Task: estimate the ML-r2SCAN shifted to the HSE06 gap result for K4Ge5O12 [P21/m].
Answer: onset of direct absorption at 1 per μm 5.27 eV

Task: estimate the ML-r2SCAN shifted to the HSE06 gap result for ScBaSrErBe2O7 [Pm].
Answer: onset of direct absorption at 1 per μm 5.90 eV

Q: What does ML-r2SCAN shifted to the HSE06 gap give for Na2Re3Se6 [C2/c, #15]?
A: The onset of direct absorption at 1 per μm is 2.06 eV.

Task: estimate the ML-r2SCAN shifted to the HSE06 gap result for CaBe3Se2S2 [P-62c, #190].
Answer: onset of direct absorption at 1 per μm 4.20 eV